Estimated by a model fitted to DFT

| Compound | Theory | Remark | Ideal work of separation [J m-2] |
|---|---|---|---|
| rock-salt TbAs(100) on tetragonal CuAu(110) | estimated r2SCAN+rVV10 | - | 1.74 |
| hexagonal SrAg₅(0001) on orthorhombic VB(010) | estimated r2SCAN+rVV10 | - | 2.82 |
| orthorhombic RuB₂(001) on tetragonal PdHg(110) | estimated r2SCAN+rVV10 | - | 2.8 |
| hexagonal NbN(10-10) on scheelite-type CaZnF₄(001) | estimated r2SCAN+rVV10 | this method failed a lab check: work of separation | 0.71 |